formula  space group  theory  result
YAg₂GaSe₄  #1  ML-r²SCAN  Debye sound velocity v_D 1.84 km/s
ZrPt₁₂Cu₃  #123  ML-r²SCAN  imaginary part of the interband dielectric function at 3 eV 13.9